Neural-network predictions for real and hypothetical materials (not first-principles results).

| Compound | Symmetry | Case | Functional | Remark | (0/1+) defect level above the top of the valence band [eV] |
|---|---|---|---|---|---|
| CaAgAs | P63/mmc, No. 194 | Ag-site Sr | ML-HSE06 hybrid DFT | further charges may be stable | 0.37 |
| CaZn3S4 | Pmn21, No. 31 | S self-interstitial | ML-HSE06 hybrid DFT | further charges may be stable | 0.53 |
| BaSn(PO4)2 | C2/c, No. 15 | O self-interstitial | ML-HSE06 hybrid DFT | further charges may be stable | 1.69 |
| Tb2Pb2O5S2 | P-1 | O vacancy | ML-HSE06 hybrid DFT | further charges may be stable; 4f levels left out | 1.27 |